Machine-learning estimates for real and hypothetical materials (not first-principles results).

Task: estimate the ML-r2SCAN meta-GGA result for the a-SiO2/a-HfO2 interface with Sn–Zr oxide interlayer (cation ratio 75:25) (remark: a learned potential made the glass; this method failed a lab check; the HfO2 is largely crystalline).
Answer: Vt shift -0.057 V

Task: estimate the ML-r2SCAN+U result for Ir4CuCo4Ti3O24 in Imm2, #44.
Answer: E_form -1.50 eV per atom